ML-r²SCAN predicts that a-Co₇₅Fe₁₅P₁₀ (remark: a learned potential made the glass; the modulus is about 15% above a fully relaxed glass's) has a tensile modulus of 157 GPa.